Estimates, from a fitted model

Input parameters for Cr2LaTbO6: ML-estimated incompressibility = 177 GPa
The ML-estimated electron effective mass of CdFe2Se4 at room temperature is 1.7 m₀.